Compound & Method & Remark & Ideal work of separation [J/m²] \\
\hline
rhombohedral RbYS$_2$ (0001) on a cubic MgS (100) substrate & ML-r2SCAN+rVV10 & this method failed a lab check & 0.12 \\
orthorhombic Cs$_2$S$_3$ (110) on a post-perovskite CaPtO$_3$ (010) substrate & ML-r2SCAN+rVV10 & this method failed a lab check & 0.92 \\
tetragonal SrMoO$_4$ (112) on a monoclinic BiVO$_4$ (010) substrate & ML-r2SCAN+rVV10 & this method failed a lab check & 1.01 \\
CsCl-type TmTl (100) on a cubic InAs (110) substrate & ML-r2SCAN+rVV10 & this method failed a lab check & 2.41 \\
chalcopyrite CaGeN$_2$ (001) on a cubic TaN (100) substrate & ML-r2SCAN+rVV10 & this method failed a lab check & 2.68 \\
bcc Mo (111) on an orthorhombic AlGaN$_2$ (100) [wurtzite (11-20)] substrate & ML-r2SCAN+rVV10 & this method failed a lab check & 2.74 \\
rhombohedral Y$_6$WO$_{12}$ (01$\bar{1}$2) on an orthorhombic Sr$_2$PdO$_3$ (001) substrate & ML-r2SCAN+rVV10 & this method failed a lab check & 1.37 \\
NaCl-type ThGe (100) on a cubic BaMoO$_3$ (100) substrate & ML-r2SCAN+rVV10 & this method failed a lab check & 2.05 \\
P21/c Ag2SiS3(10-1) on C2/c CaGa4O7(110) & ML-r2SCAN+rVV10 & this method failed a lab check & 1.07 \\
zinc-blende ZnTe (100) on a cubic GaP (100) substrate & ML-r2SCAN+rVV10 & this method failed a lab check & 1.99 \\
hexagonal WS$_2$ (0001) on a cubic Cs$_2$SnCl$_6$ (100) substrate & ML-r2SCAN+rVV10 & this method failed a lab check & 0.19 \\
monoclinic Hf$_2$Te (001) on a cubic CaS (100) substrate & ML-r2SCAN+rVV10 & this method failed a lab check & 0.54 \\
cubic ZrO$_2$ (110) on a bcc Mo (110) substrate & ML-r2SCAN+rVV10 & this method failed a lab check & 2.25 \\
bcc Ta (100) on a monoclinic Pt$_3$Ge (11$\bar{1}$) substrate, lattice match 2 & ML-r2SCAN+rVV10 & this method failed a lab check & 5.16 \\
fcc Al (100) on a fcc Li (100) substrate & ML-r2SCAN+rVV10 & this method failed a lab check & 1.62 \\
trigonal Ta$_2$C (10$\bar{1}$0) on a TiO$_2$ (112) (I4$_1$/amd) substrate & ML-r2SCAN+rVV10 & this method failed a lab check & 2.73 \\
Cm InGa3N4(010) [wurtzite (11-20)] on P21/c ZnAs2(100) & ML-r2SCAN+rVV10 & this method failed a lab check & 1.03 \\
P-3m1 Ti2O(0001) on P42/nmc HfO2(100) & ML-r2SCAN+rVV10 & this method failed a lab check & 2.51 \\
bcc Li (110) on a hexagonal NbSe$_2$ (0001) substrate & ML-r2SCAN+rVV10 & this method failed a lab check & 2.04 \\
tetragonal AcOBr (001) on a tetragonal CuGaTe$_2$ (110) substrate & ML-r2SCAN+rVV10 & this method failed a lab check & 0.19 \\
tetragonal Sn (101) on a cubic C (111) substrate & ML-r2SCAN+rVV10 & this method failed a lab check & 3.49 \\
cubic SrS (100) on an α-SnWO$_4$ (010) substrate & ML-r2SCAN+rVV10 & this method failed a lab check & 0.43 \\
B2 HoRh (110) on a hexagonal Li$_3$As (0001) substrate & ML-r2SCAN+rVV10 & this method failed a lab check & 1.13 \\
C2/c LaNbO4(22-1) on Pnma MoO3(100) & ML-r2SCAN+rVV10 & this method failed a lab check & 0.48 \\
cubic KCl (100) on a tetragonal MgF$_2$ (100) substrate & ML-r2SCAN+rVV10 & this method failed a lab check & 0.27 \\
P4/mmm TiAl(101) on I-42d AgGaTe2(101) & ML-r2SCAN+rVV10 & this method failed a lab check & 1.60 \\
cubic BeS (110) on a cubic RbMnF$_3$ (100) substrate & ML-r2SCAN+rVV10 & this method failed a lab check & 0.68 \\
Fm-3m Pt(111) on Fm-3m Au(100) & ML-r2SCAN+rVV10 & this method failed a lab check & 3.16 \\
P6/mmm LaCu2(10-10) on Fm-3m BaTe(100) & ML-r2SCAN+rVV10 & this method failed a lab check & 1.04 \\
rock-salt TbAs (100) on a ferroelectric orthorhombic HfO$_2$ (110) substrate & ML-r2SCAN+rVV10 & this method failed a lab check & 1.28 \\
P-4m2 InGaP2(112) [zincblende (110)] on Cmcm CaSO4(010), fit 4 & ML-r2SCAN+rVV10 & this method failed a lab check & 0.33 \\
orthorhombic BaAg$_2$ (011) on a hexagonal NbSi$_2$ (0001) substrate & ML-r2SCAN+rVV10 & this method failed a lab check & 1.60 \\